formula & space group & functional & result \\
\hline
GdMo3NO9 & P1, #1 & ML-r2SCAN+U & hole eff. mass 7.6 m0 \\
C6H12N6O10Sn & P-1, #2 & ML-r2SCAN+rVV10 & hole eff. mass 15.0 m0 \\
Ag2MgGeS4 & I-42m & ML-HSE06 with spin-orbit coupling where it matters, averaged at 300 K, over all directions & average hole effective mass (HSE06) 1.16 m0 \\
O5Pb2Zr & P21/m, #11 & ML-r2SCAN+rVV10 & hole eff. mass 1.95 m0 \\
Bi3Sb6Se16Tl3 & C2/m, #12 & ML-r2SCAN+rVV10 & hole eff. mass 0.53 m0 \\
FH4Na5 & R-3m, #166 & ML-r2SCAN & hole eff. mass 2.16 m0 \\
ordered In0.875Al0.125P & F-43m, #216 & ML-r2SCAN+rVV10 & hole eff. mass 0.56 m0 \\
CrCuF5 & C2/c, #15 & ML-r2SCAN+U & hole eff. mass 7.2 m0 \\
Cl2H16N2Si6 & P21/c, #14 & ML-r2SCAN+rVV10 & hole eff. mass 4.7 m0 \\
BaZn2Sn2Ge3O10 & Cc & ML-r2SCAN & hole eff. mass 2.73 m0 \\
glaserite-type K3LuO8V2 & - & ML-r2SCAN & hole eff. mass 4.0 m0 \\
K2MgCaCl6 & R-3m & ML-r2SCAN+rVV10 & hole eff. mass 2.57 m0 \\